| crystal | symmetry | functional | static k value |
|---|---|---|---|
| C22H29BO4 | P1 | ML-DFT-r2SCAN | 3.65 |
| ZnSrOSe | #62 | ML-DFT-r2SCAN | 10.8 |
| C$_6$H$_{10}$CdN$_4$O$_8$S$_2$ | #14 | ML-DFT-r2SCAN | 5.04 |
| TbLu3C2N6Cl2 | P1 | ML-DFT-r2SCAN | 13.1 |
| Ba2Sc2O5 | R-3m | ML-DFT-r2SCAN | 21.8 |
| SrBr2 | Ibam | ML-r²SCAN and r²SCAN+rVV10 | 7.2 |
| Sc$_2$TeSe$_2$ | #71 | ML-r²SCAN and r²SCAN+rVV10 | 21.6 |
| KLiUTe$_3$ (potassium lithium uranium telluride) | #63 | ML-r²SCAN and r²SCAN+rVV10 | 12.3 |
| Ag3VO4 | P1 | ML-DFT-r2SCAN | 11.4 |
| CuGaIBr3 | P1 | ML-r²SCAN and r²SCAN+rVV10 | 5.52 |
| Mn$_3$In$_4$P$_6$O$_{24}$ | #2 | ML-r²SCAN+U and HSE06 | 8.8 |
| Mg$_4$ZnS$_5$ (magnesium zinc sulfide) | #11 | ML-r²SCAN and r²SCAN+rVV10 | 14.6 |
| LaAgSSe | P4/nmm | ML-DFT-r2SCAN | 21.1 |
| Ba$_2$Y$_2$O$_5$ (barium yttrium oxide) | #2 | ML-DFT-r2SCAN | 17.9 |
| Ni$_2$PdF$_6$ (nickel palladium fluoride) | #136 | ML-r²SCAN and HSE06 | 5.24 |
| Ni$_3$Fe$_4$NaSe$_8$O$_{24}$ | #173 | ML-DFT-r2SCAN | 10.1 |